ML-r2SCAN with HSE06 band edges gives ScSe on β-Ga2O3(001) (remark: this method failed a lab check) a barrier height Φ$_{Bn}$ of -0.06 eV.

ML-DFT-r2SCAN predicts that the (211) AuSi surface (Imma) has an E$_{surf}$ of 0.76 J m-2.

ML-DFT-HSE06 gives the (01-11) Ba$_{9}$Ge$_{3}$SnSr$_{3}$Te$_{16}$ surface (P3) (from the bulk band edges) a valence band maximum below the vacuum level of 4.42 eV.

ML-HSE06 + spin-orbit coupling predicts that Cd0.875Mg0.125Se/InSb on GaAs(110) (remark: this method failed a lab check) has a conduction-band offset (InSb minus Cd$_{0.875}$Mg$_{0.125}$Se) of 0.03 eV.

ML-r2SCAN+rVV10 predicts that C$_{11}$H$_{11}$BrO$_{2}$ (Pm) has a bulk modulus K of 11.7 GPa.

ML-DFT-r2SCAN gives amorphous SrO-SiO$_{2}$ (molar ratio 70:30) (remark: a learned potential made the glass) a formation energy per atom of -3.14 eV atom⁻¹.

ML-DFT-r2SCAN gives amorphous Hf$_{0.83}$K$_{0.17}$O$_{1.25}$N$_{0.33}$ (remark: a learned potential made the glass) a static dielectric constant of 18.5.

an ML model of a dielectric-dependent hybrid + spin-orbit coupling gives the junction between La$_{0.5}$Bi$_{0.5}$AlO$_{3}$ and NaSbO$_{3}$, strained to KTaO$_{3}$ (001) (remark: this method failed a lab check) a valence-band offset (La$_{0.5}$Bi$_{0.5}$AlO$_{3}$ minus NaSbO$_{3}$) of 0.75 eV.

ML-DFT-r2SCAN gives 6H-SiC(0001) contacted by ScCu an interface energy per unit area of 1.00 J m-2.

ML-r2SCAN+rVV10 predicts that Ag(001) bonded to MgF$_{2}$(101) (rutile structure) (remark: this method failed a lab check) has an ideal work of separation (W$_{sep}$) of 0.46 J m-2.

ML-r2SCAN+U+rVV10 predicts that Mn2CrTaO6 (R32) has an estimated E$_{gap}$ of 2.58 eV.

ML-DFT-r2SCAN gives CuS$_{5}$TiY$_{2}$ (Cmc2$_{1}$) a high-frequency dielectric constant of 9.9.

ML-r2SCAN+rVV10 with HSE06 band edges gives the CsCl-type LiTl(110)/rhombohedral KLaO$_{2}$(0001) contact (remark: this method failed a lab check) a barrier height Φ$_{Bn}$ of 4.38 eV.

ML-DFT-r2SCAN gives In5Cu5Ru12W2 (Cm) a bulk modulus K of 211 GPa.

ML-DFT-HSE06 gives Cr$_{2}$S$_{6}$SnZr (Fdd2) an estimated E$_{gap}$ of 0.85 eV.

ML-DFT-r2SCAN predicts that Co$_{73}$W$_{14}$Zr$_{13}$ glass (remark: a learned potential made the glass; the modulus is about 15% above a fully relaxed glass's) has a Young's modulus of 153 GPa.

ML-DFT-r2SCAN gives the (0001) surface of Pd2BiSb (P-6m2) an E$_{surf}$ of 0.92 J m-2.

ML-DFT-r2SCAN gives Sb$_{3}$Sc deposited on Al$_{2}$O$_{3}$, with 4.5 O/nm² at the interface (remark: a learned potential made the glass) an unrelaxed work of separation of 2.69 J m-2.

ML-r2SCAN with HSE06's shift predicts that amorphous SiO$_{2}$-Ta$_{2}$O$_{5}$-Ga$_{2}$O$_{3}$-ZnO (molar ratio 43.5:19.7:16.3:20.4) (remark: a learned potential made the glass; this method failed a lab check) has an estimated optical band gap (Tauc) of 5.02 eV.

ML-DFT-r2SCAN predicts that the (10-14) CHf$_{2}$Os surface (R-3m) has an E$_{surf}$ of 1.86 J m-2.

ML-DFT-HSE06 gives amorphous Se$_{38}$Ge$_{36}$Ga$_{15}$Al$_{11}$ (remark: a learned potential made the glass) an estimated E$_{g}$ excluding tail states of 1.96 eV.

ML-DFT-r2SCAN predicts that PtCr2S (R-3m) has an unscreened plasma frequency of 2.96 eV.

ML-r2SCAN+U gives Co$_{2}$O$_{7}$Sr$_{3}$ (Cc) a hole effective mass m$_{h}$* of 4.5 mₑ.

ML-DFT-r2SCAN gives C$_{2}$CoY (P4/nmm) a bulk resistivity at room temperature of 18.7 uOhm cm.